Properties predicted by machine learning

formula	symmetry	system	theory	remark	result
R-3m RbDyO2 (0001)/F-43m GaSb (110) heterostructure	-	-	ML-r²SCAN+rVV10 with HSE06 band edges	4f levels left out	valence offset (film less substrate) -0.19 eV
c-BN (001) covered by TiPt8	-	-	ML-DFT-r2SCAN	-	interface energy 3.74 J/m²
Imma NiFe2O4(100) [spinel (110)] on Pnma Mg2SiO4(101)	-	-	ML-r²SCAN+rVV10	this method failed a lab check	work of separation 2.03 J/m²
SrCaSi3	Cmcm	(111) surface	ML-DFT-r2SCAN	-	surface energy 0.62 J/m2
R-3m GeSb2Te4 (0001) on top of I-43m Li3NbO4 (100)	-	-	ML-r²SCAN+rVV10	this method failed a lab check	work of separation 0.31 J/m²
CuZnBiSe3	Cm	Bi on Zn's site	ML-DFT-HSE06	further charges may be stable	transition level above valence band (+1/0) 0.83 eV
F-terminated diamond (110) covered by ScB2	-	-	ML-DFT-r2SCAN	-	interface energy -3.86 J/m²
tetragonal La2Zr2O5Se2	No. 139	-	ML-DFT-r2SCAN	-	formation energy -3.32 eV/atom
RuAl (110)/C-terminated antiperovskite-structured Ti3AlC (001) interface	-	-	ML-r²SCAN+rVV10	this method failed a lab check	work of separation 4.06 J/m²
tetragonal TiCa2O4	No. 135	neutral Ca monovacancy (V_{Ca}), calcium chemical potential at its upper limit	ML-DFT-r2SCAN	-	formation energy 9.27 eV
orthorhombic Ca9Si4O3	No. 74	-	ML-DFT-r2SCAN	-	predicted band gap 0.24 eV
ZnO (10-10) covered by Nb3Ge	-	-	ML-DFT-r2SCAN	-	interface energy 0.19 J/m²